- O4SiSn [Cmmm, no. 65], neutral V_Sn, Sn-rich: ML-DFT (r2SCAN) defect formation energy 11.03 eV
- AsFO2 [P3m1, no. 156]: ML-HSE06, on the structure from r2SCAN electronic permittivity in HSE06 2.76
- As7GeNb2Sc3W [Cm, no. 8]: ML-DFT (r2SCAN) shear modulus 73 GPa
- C23H40N2O5 [P1, no. 1]: ML-r2SCAN+U, with HSE06's ε∞ static permittivity 3.66
- F in the Ti matrix (T = 450 K): ML-DFT (r2SCAN) free energy of segregation to grain boundaries -0.21 eV
- AlPtSnTi5 [Pnnm, no. 58]: ML-DFT (r2SCAN) (remark: without LO-TO splitting) top optical phonon 361 cm-1
- Ag3KSe2(100) surface [Fd-3m, no. 227], from the bulk band edges: ML-DFT (r2SCAN) ionization energy 4.64 eV
- Mg2Al3CrS8 [R-3m]: ML-DFT (r2SCAN) (remark: without LO-TO splitting) top optical phonon 425 cm-1